Estimates for ideal, clean interfaces

| crystal | theory | remark | interfacial work of separation [J/m^2] |
|---|---|---|---|
| R3̄m Ti₅Al₂C₃(0001) covered by Cmcm ScSi(111) | ML-r2SCAN+rVV10 | - | 3.38 |
| Pm3̄m ZrRh₃(100) covered by P6/mmm SrPd₅(0001) | ML-r2SCAN+rVV10 | - | 4.43 |
| Im3̄m Fe(100) covered by I4₁/amd Mo₂N(001) | ML-r2SCAN+rVV10 | - | 3.56 |
| Fm3̄m CaO(100) covered by Pm3̄m LiTl(110) | ML-r2SCAN+rVV10 | this method failed a lab check: work of separation | 0.81 |